Machine-learning estimates for possibly hypothetical materials (not first-principles results).

- Pt2CuSn (Amm2): ML-r2SCAN meta-GGA highest plasma frequency 7.39 eV
- MnZr15Zn4 (P4/mmm): ML-r2SCAN meta-GGA highest plasma frequency 2.81 eV
- ordered Sc₃In₀.₇₅Ga₀.₂₅ (P4/mmm): ML-r2SCAN meta-GGA highest plasma frequency 2.64 eV
- NiRh3Ga4 (Fmmm): ML-r2SCAN meta-GGA highest plasma frequency 5.81 eV
- CrRhNi₂ (Ama2): ML-r2SCAN meta-GGA highest plasma frequency 3.51 eV
- Ba5SrTe4 (C2/m): ML-r2SCAN meta-GGA highest plasma frequency 1.63 eV
- La8CoPt2 (C2/m): ML-r2SCAN meta-GGA highest plasma frequency 2.35 eV
- Sr₂MgCa₄P₃ (P4̄m2): ML-r2SCAN meta-GGA highest plasma frequency 2.28 eV